Learned estimates of DFT results for materials that may not exist (not simulated directly):

ML-HSE06 run on a-Si17.7La9.2Al8.1Sr1.8O63.2 (remark: a learned potential made the glass) finished: predicted gap with tail states = 5.68 eV
ML-r2SCAN+D3 run on amorphous antimony-tellurium-selenium (12 at.% Sb, 33 at.% Te and 55 at.% Se) (remark: a learned potential made the glass) finished: predicted gap without tail states = 1.04 eV